Predictions of a model fitted to DFT for possibly hypothetical materials (not simulated directly)

With ML-r2SCAN+rVV10 with HSE06 band edges, we obtain for Tm on Pt's site in CsPtIO6 [P312] (in the growth that favours it most) (remark: further charges may be stable) a formation energy (E_F = E_g/2) of 1.68 eV.

With ML-r2SCAN+rVV10 with HSE06 band edges, we obtain for Se on As's site in AlAs [F-43m] (in the growth that favours it most) (remark: further charges may be stable) a formation energy (E_F = E_g/2) of 0.12 eV.

Calculations on Al substituting for Be (AlBe) in BaBe₂Si₂O₇ [Pmn2₁] (in the growth that favours it most) with ML-r2SCAN with HSE06 band edges (remark: further charges may be stable) yield a formation energy (E_F = E_g/2) of -0.18 eV.

With ML-r2SCAN with HSE06 band edges, we obtain for Zn substituting for Si (ZnSi) in barium metasilicate [R-3m] (in the growth that favours it most) (remark: further charges may be stable) a formation energy (E_F = E_g/2) of -1.60 eV.

With ML-r2SCAN with HSE06 band edges, we obtain for Sn on Ga's site in CaKGaF6 [P3m1] (in the growth that favours it most) (remark: further charges may be stable) a formation energy (E_F = E_g/2) of -0.32 eV.

With ML-r2SCAN with HSE06 band edges, we obtain for Nb substituting for Zr (NbZr) in beta-Zr₂N₂S (in the growth that favours it most) (remark: further charges may be stable) a formation energy (E_F = E_g/2) of 0.10 eV.

Calculations on Li substituting for Ti (LiTi) in HfTi₃O₈ [C222] (in the growth that favours it most) with ML-r2SCAN with HSE06 band edges (remark: further charges may be stable) yield a formation energy (E_F = E_g/2) of 2.28 eV.

With ML-r2SCAN+rVV10 with HSE06 band edges, we obtain for a Se vacancy (VSe) in W₃MoTe₂Se₆ [P-6m2] (in the growth that favours it most) (remark: further charges may be stable) a formation energy (E_F = E_g/2) of 2.53 eV.

Calculations on In substituting for Ba (InBa) in Ba₅TeS₄ [R3m] (in the growth that favours it most) with ML-r2SCAN+rVV10 with HSE06 band edges (remark: further charges may be stable) yield a formation energy (E_F = E_g/2) of 0.97 eV.

Calculations on interstitial Cl in C3H7ClOSn [P21/c] (in the growth that favours it most) with ML-r2SCAN with HSE06 band edges (remark: further charges may be stable) yield a formation energy (E_F = E_g/2) of 1.79 eV.

Calculations on interstitial Ni in BeZnSi2P4 [I-4] with an ML model of the study of a defect (r2SCAN, against HSE06's band edges) (remark: further charges may be stable) yield a mid-gap defect formation energy in the most favourable chemical-potential limit of 1.55 eV.

Calculations on Zr substituting for Sc (ZrSc) in HgSc₂Se₄ [Fd-3m] (in the growth that favours it most) with ML-r2SCAN+rVV10 with HSE06 band edges (remark: further charges may be stable) yield a formation energy (E_F = E_g/2) of -0.25 eV.

With an ML model of the study of a defect (r2SCAN, against HSE06's band edges), we obtain for interstitial H (Hᵢ) in dilithium selenide [Fm-3m] (remark: further charges may be stable) a mid-gap defect formation energy in the most favourable chemical-potential limit of 2.32 eV.

With ML-r2SCAN with HSE06 band edges, we obtain for Cl substituting for O (ClO) in BaSrLa₄O₈ [Pnma] (in the growth that favours it most) (remark: further charges may be stable) a formation energy (E_F = E_g/2) of 0.14 eV.

With ML-r2SCAN+rVV10 with HSE06 band edges, we obtain for La vacancy in AgLaP2Se6 [P42nm] (in the growth that favours it most) (remark: further charges may be stable) a formation energy (E_F = E_g/2) of 0.75 eV.

Calculations on F on O's site in Mg3ZnO4 [P4/mmm] (in the growth that favours it most) with ML-r2SCAN with HSE06 band edges (remark: further charges may be stable) yield a formation energy (E_F = E_g/2) of 0.42 eV.

Calculations on O substituting for N (ON) in magnesium germanium nitride [Pna2₁] (in the growth that favours it most) with ML-r2SCAN with HSE06 band edges (remark: further charges may be stable) yield a formation energy (E_F = E_g/2) of 1.30 eV.

With ML-r2SCAN with HSE06 band edges, we obtain for C on P's site in CaIn2P2 [P63/mmc] (in the growth that favours it most) (remark: further charges may be stable) a formation energy (E_F = E_g/2) of 1.53 eV.

Calculations on O vacancy in Ba2Ga6O11 [Pnnm] (in the growth that favours it most) with ML-r2SCAN with HSE06 band edges (remark: further charges may be stable) yield a formation energy (E_F = E_g/2) of 0.14 eV.

With an ML model of the study of a defect (r2SCAN+rVV10, against HSE06's band edges), we obtain for interstitial H (Hᵢ) in LiNbS₂ [P6₃/mmc] (remark: further charges may be stable) a mid-gap defect formation energy in the most favourable chemical-potential limit of 1.76 eV.

With an ML model of the study of a defect (r2SCAN, against HSE06's band edges), we obtain for B on Ge's site in NiGeN2 [Pna21] (remark: further charges may be stable) a mid-gap defect formation energy in the most favourable chemical-potential limit of 1.63 eV.

Calculations on Na substituting for Mg (NaMg) in Ag₂MgGeTe₄ [I-42m] with an ML model of the study of a defect (r2SCAN+rVV10, against HSE06's band edges) (remark: further charges may be stable) yield a mid-gap defect formation energy in the most favourable chemical-potential limit of 0.40 eV.

With ML-r2SCAN with HSE06 band edges, we obtain for Al on Sb's site in CdAlSbTe [Pmm2] (in the growth that favours it most) (remark: further charges may be stable) a formation energy (E_F = E_g/2) of 1.62 eV.

Calculations on a native Th interstitial (Thᵢ) in thorium nitride bromide [P6₃/mcm] (in the growth that favours it most) with ML-r2SCAN+rVV10 with HSE06 band edges (remark: further charges may be stable) yield a formation energy (E_F = E_g/2) of 5.14 eV.

With ML-r2SCAN with HSE06 band edges, we obtain for a S-on-Dy antisite (SDy) in Dy₂OS₂ [Pnma] (in the growth that favours it most) (remark: further charges may be stable) a formation energy (E_F = E_g/2) of 2.67 eV.

With ML-r2SCAN with HSE06 band edges, we obtain for I substituting for S (IS) in LaCuS₂ [P2₁/c] (in the growth that favours it most) (remark: further charges may be stable) a formation energy (E_F = E_g/2) of 1.61 eV.

With ML-r2SCAN with HSE06 band edges, we obtain for a native Te interstitial (Teᵢ) in InGa₂Te₂SeF₃ [Pmm2] (in the growth that favours it most) (remark: further charges may be stable) a formation energy (E_F = E_g/2) of 2.03 eV.

With ML-r2SCAN with HSE06 band edges, we obtain for an As vacancy (VAs) in Y₂ZnAs₂Se [P2₁2₁2₁] (in the growth that favours it most) (remark: further charges may be stable) a formation energy (E_F = E_g/2) of 1.50 eV.

With ML-r2SCAN with HSE06 band edges, we obtain for a P-on-Cd antisite (PCd) in AlZnCdSi₈P₅ [I-4m2] (in the growth that favours it most) (remark: further charges may be stable) a formation energy (E_F = E_g/2) of 1.80 eV.

With ML-r2SCAN+rVV10 with HSE06 band edges, we obtain for Si substituting for Ga (SiGa) in LiGa₂AsSe₂ [P-1] (in the growth that favours it most) (remark: further charges may be stable) a formation energy (E_F = E_g/2) of 0.42 eV.

With ML-r2SCAN+rVV10 with HSE06 band edges, we obtain for C substituting for As (CAs) in silicon diarsenide [Pbam] (in the growth that favours it most) (remark: further charges may be stable) a formation energy (E_F = E_g/2) of 1.93 eV.

Calculations on Cl substituting for O (ClO) in BaWTeO₅F₂ [P2₁/c] (in the growth that favours it most) with ML-r2SCAN with HSE06 band edges (remark: further charges may be stable) yield a formation energy (E_F = E_g/2) of 1.04 eV.